Properties predicted by machine learning for known or invented materials (not calculations):

When Tl3Bi3NpS8 (thallium bismuth neptunium sulfide) in #166 is calculated with ML-r2SCAN+rVV10, the saturation magnetisation μ_0M_s is 0.007 T.

We ran ML-r2SCAN+rVV10 with HSE06 band edges on I4/mmm Ba2ZrS4(001) on P3121 GeO2(10-11), fit 2 and found that its conduction band offset Ec(Ba2ZrS4) − Ec(GeO2) is -1.63 eV.

We ran ML-DFT (r2SCAN) on the Ba-Y-Al compound Ba3YAl4 in #123 and found that its inverse volume compressibility is 31 GPa.

We ran ML-r2SCAN+rVV10 on Rb3SnIrCl8 in Pmn21 and found that its Young modulus is 22.4 GPa.

When CoGe8 in P-62m is calculated with ML-DFT (r2SCAN), the T_Debye is 324 K.

We ran ML-DFT (r2SCAN) on cubic double perovskite Ba2YIrO6 and found that its magnetic transition temperature from mean-field theory (MFT) is 340 K.

We ran ML-DFT (r2SCAN) on CaAcGa3Ag4Au in #127 and found that its imaginary part of the dielectric constant due to interband transitions at 1.5 eV is 18.4.

When Bi2NiO4 (bismuth nickel oxide) in #74 is calculated with ML-r2SCAN+U, the pressure derivative of the band gap is -26 meV/GPa.

When La2TeS2 in Immm is calculated with ML-r2SCAN with spin–orbit coupling, the valence-band spin-splitting energy is 0.00 meV.

We ran ML-DFT (r2SCAN) on Y3Ir2Ge3 (yttrium iridium germanide) in #63 and found that its real part ε1 of the complex permittivity for 633 nm light is 3.8.

When CeFeAl9 in P63/mmc is calculated with ML-DFT (r2SCAN), the C_abs/V of a small sphere in water (400–700 nm) is 10.1 μm²/μm³.

We ran ML-r2SCAN shifted to the HSE06 gap on GaSnTaS5 (gallium tin tantalum sulfide) in #14 and found that its direct absorption onset at α = 10 μm⁻¹ is 1.90 eV.

When InF3 (indium fluoride) in #62 (300 K) is calculated with ML-DFT (r2SCAN), the phonon thermal conductivity for a grain size of 100 nm is 2.77 W/m-K.

When BaAg4La2 in P-1 is calculated with ML-DFT (r2SCAN), the ρλ product along the best axis is 21.0 ×10⁻¹⁶ Ω m².

When TiTa2Si in Cmcm is calculated with ML-DFT (r2SCAN), the energy of the lowest plasmon mode is 20.2 eV.

When the Mg-Er-Mn compound Mg2Er5Mn in #55 is calculated with ML-DFT (r2SCAN), the imaginary part of the dielectric constant due to interband transitions at 5 eV is 4.58.